Machine-learning estimates, not calculations

cubic LaCd(100)/rhombohedral YOF(0001) by surrogate r²SCAN+rVV10 (remark: this method failed a lab check: work of separation) -> ideal work of separation (W_sep) 0.7 J m⁻²